Estimates, from a fitted model

Table. ML-estimated average volume per atom [Å³].
Na$_3$ErV$_2$O$_8$ is 13.85
orthorhombic La$_4$Cu$_4$Pb (Pbam, orthorhombic) is 24.8
Ba4CuAs10H4C4N2 is 22.0
Ca2Y2S3O2 is 20.0
Cu₉CeSi₄ is 13.51
KCo$_2$As$_3$O$_{10}$ is 13.53
La$_3$FeGa$_{0.9}$In$_{0.1}$S$_7$ is 22.6
Li$_2$Zn$_{0.8}$Cd$_{0.2}$Br$_4$ is 25.4
cubic Al$_3$ILi$_4$O$_{12}$Ti$_3$ (P$\bar{4}$3n, cubic) is 13.53
Sr$_3$In$_2$O$_5$Cl$_2$ is 17.02
Ca$_8$In$_4$Ag$_3$N$_5$ is 20.3
BiF$_{0.06}$Cl$_{0.94}$O is 18.38
Cl$_2$HgO$_2$ is 20.9
NSe4N3 is 19.50
P$_{0.9}$W$_{0.1}$ is 17.58
Rb$_2$ZrMoCl$_8$O$_{19}$ is 16.95
Y$_5$Mn$_2$La$_5$O is 28.9
Li$_5$H$_7$ClO$_2$ is 9.78
Sb$_{14}$Pb$_3$ is 30.8
YSb$_5$Rh is 25.0
K$_2$Nb$_2$Ir$_6$O$_3$ is 15.73
CsCaMg$_2$B$_2$O$_6$F is 12.74
Li$_5$Hf$_2$F$_{13}$ is 10.94
tetragonal BaSr$_2$Si$_2$O$_7$ (P$\bar{4}$2$_1$m, tetragonal) is 14.95
PtSn₂Ho is 22.3
EuPd$_{10}$As$_6$ is 16.46
tetragonal NiC (I4$_1$/a, tetragonal) is 8.56
Al₅Ti₂KO₁₂ is 10.99
tetragonal Yb$_2$Cr$_2$Pb (P4$_2$/mnm, tetragonal) is 23.3
H5TaO5 is 8.94
TaAlNi$_2$O$_6$ is 9.94
La6FeCl10 is 29.0